Predictions of a model fitted to DFT (not first-principles results)

[ML-HSE06 with spin–orbit coupling] Ga0.3125In0.6875As–In0.8125Al0.1875As0.8125Sb0.1875 heterointerface, pseudomorphic on InAs0.625P0.375(110) (remark: this method failed a lab check): valence band offset E_v(In0.6875Ga0.3125As) − E_v(In0.8125Al0.1875As0.8125Sb0.1875) = -0.1 eV
[ML-HSE06 with spin–orbit coupling] GaSb0.375As0.625–AlSb heterointerface, pseudomorphic on InAs0.9375Sb0.0625(001) (remark: this method failed a lab check): valence band offset E_v(GaAs0.625Sb0.375) − E_v(AlSb) = 0.3 eV